Surrogate-model predictions

tetragonal Pt2Si(100)/rhombohedral RbSmO2(10-11) | surrogate r2SCAN+rVV10 (remark: this method failed a lab check: work of separation) | separation work: 0.64 J/m2
face-centered cubic Rh(100)/tetragonal ZrSiSe(001) | surrogate r2SCAN+rVV10 | separation work: 2.03 J/m2
L12 ThRh3(100)/cubic ScSe(100) | surrogate r2SCAN+rVV10 | separation work: 3.02 J/m2
hexagonal WC(10-11)/orthorhombic ZrPtGe(100) | surrogate r2SCAN+rVV10 | separation work: 4.64 J/m2
Ba(110) on Ta-ended Ta2AlC(0001) (211 MAX structure) | surrogate r2SCAN+rVV10 (remark: this method has passed no lab check, and failed one on pairs that react) | ideal work of separation (W_sep): 1.93 J/m2
cubic CsPbBr3(110)/tetragonal AlGaAs2(112) [zincblende (110)] | surrogate r2SCAN+rVV10 | separation work: 0.56 J/m2
orthorhombic CaAg(001)/tetragonal Pt2Si(100) | surrogate r2SCAN+rVV10 | separation work: 2.36 J/m2
tetragonal Nb3Si2(100)/cubic Tl2PtCl6(100) | surrogate r2SCAN+rVV10 (remark: this method failed a lab check: work of separation) | separation work: 2.27 J/m2